Cr₄GaGeC₂ in P6̄m2 / ML-r2SCAN / density of electronic states at εF 0.466 per eV per atom
Zr₆Ni₇Sn₆ intermetallic in P4/nmm / ML-r2SCAN / density of electronic states at εF 0.454 per eV per atom
tungsten iridium germanide (W₂IrGe₂) in P4/mbm / ML-r2SCAN / density of electronic states at εF 0.480 per eV per atom
Ca₄AuGa₃ intermetallic in Pmm2 / ML-r2SCAN / density of electronic states at εF 0.605 per eV per atom